# Predictions of a model fitted to DFT for known or invented materials (not first-principles results)

ML-DFT (r2SCAN) predicts that Sn/Fe site exchange in Sc2Zn5Fe3Sn2Pd6 (P-4m2, no. 115) (charge: 0) has a formation energy of a close antisite pair of 0.37 eV.
ML-DFT (r2SCAN) gives Cs/Sc site exchange in CsSc18C9 (P-31m, no. 162) (charge: 0) a formation energy of a close antisite pair of 3.97 eV.